Properties predicted by machine learning.

[ML-r²SCAN+U] Co₃OF₅ (Amm2): vibrational free energy (1000 K) = -262 meV/atom
[ML-r²SCAN+rVV10] Ga5AgBi4Te14 (P42/mmc): vibrational free energy (1000 K) = -539 meV/atom
[ML-r2SCAN meta-GGA] Cu₂Fe₃O₃S₂ (Pbam): vibrational free energy (1000 K) = -314 meV/atom
[ML-r2SCAN meta-GGA] intermetallic La₃Ga₅ (Cmcm): vibrational free energy (1000 K) = -484 meV/atom
[ML-r2SCAN meta-GGA] Y2TeS2 (Immm): vibrational free energy (1000 K) = -414 meV/atom
[ML-r²SCAN+U] V₃Si₂O₈ (Pc): vibrational free energy (1000 K) = -132 meV/atom
[ML-r²SCAN+U] MgCoFeO4 (Imma): vibrational free energy (1000 K) = -160 meV/atom
[ML-r2SCAN meta-GGA] PrBi2O4Br (P4/mmm): vibrational free energy (1000 K) = -339 meV/atom
[ML-r2SCAN meta-GGA] BaMg₃O₄ (barium magnesium oxide) (Cm): vibrational free energy (1000 K) = -223 meV/atom
[ML-r²SCAN+U] MgZr3Nb3V4O20 (F-43m): vibrational free energy (1000 K) = -199 meV/atom
[ML-r²SCAN+rVV10] HgI2-type zinc(II) chloride: vibrational free energy (1000 K) = -411 meV/atom
[ML-r²SCAN+rVV10] Rb₂S₂ (dirubidium disulfide) (P6̄2m): vibrational free energy (1000 K) = -494 meV/atom
[ML-r2SCAN meta-GGA] LaMn₆Te₈ (lanthanum manganese telluride) (Fm3̄m): vibrational free energy (1000 K) = -515 meV/atom
[ML-r2SCAN meta-GGA] Y₄Ga₂O₉ (yttrium gallium oxide) (P2₁/c): vibrational free energy (1000 K) = -230 meV/atom
[ML-r²SCAN+rVV10] VSnSe₃ (vanadium tin selenide) (R3̄): vibrational free energy (1000 K) = -435 meV/atom
[ML-r²SCAN+rVV10] Ag₂HgSnTe₂S₂ (C2): vibrational free energy (1000 K) = -524 meV/atom
[ML-r2SCAN meta-GGA] Cs2GeF6 (Fm-3m): vibrational free energy (1000 K) = -364 meV/atom
[ML-r2SCAN meta-GGA] MgSnAsP (I212121): vibrational free energy (1000 K) = -366 meV/atom
[ML-r2SCAN meta-GGA] CdSe (P63mc): vibrational free energy (1000 K) = -502 meV/atom
[ML-r²SCAN+rVV10] NiInAlTeSe₃ (P1): vibrational free energy (1000 K) = -431 meV/atom
[ML-r2SCAN meta-GGA] Zr₅GaSb₃ (zirconium gallium antimonide) (P6₃/mcm): vibrational free energy (1000 K) = -402 meV/atom
[ML-r2SCAN meta-GGA] Ba3Sc2HfO9 (R-3): vibrational free energy (1000 K) = -297 meV/atom
[ML-r²SCAN+U] V₃O₇ (trivanadium heptaoxide) (C2/c): vibrational free energy (1000 K) = -182 meV/atom
[ML-r2SCAN meta-GGA] Sr₂Zn₂BrF₇ (P2₁/m): vibrational free energy (1000 K) = -344 meV/atom
[ML-r²SCAN+U] ZnLuCrO₄ (zinc lutetium chromium oxide) (Imma): vibrational free energy (1000 K) = -216 meV/atom
[ML-r2SCAN meta-GGA] TlPd₂O₃ (thallium palladium oxide) (R3̄m): vibrational free energy (1000 K) = -286 meV/atom
[ML-r2SCAN meta-GGA] ScTmO3 (Pnma): vibrational free energy (1000 K) = -232 meV/atom
[ML-r2SCAN meta-GGA] Na2Mo3Te4 (P-1): vibrational free energy (1000 K) = -441 meV/atom
[ML-r2SCAN meta-GGA] intermetallic TiGa₄ (Im3̄m): vibrational free energy (1000 K) = -399 meV/atom
[ML-r²SCAN+U] Ba6Mn15V3Cr3O34 (P-1): vibrational free energy (1000 K) = -247 meV/atom
[ML-r2SCAN meta-GGA] Ag2ZnGeS4 (I-42m): vibrational free energy (1000 K) = -404 meV/atom
[ML-r²SCAN+rVV10] CuGeS₃ (P2₁/m): vibrational free energy (1000 K) = -347 meV/atom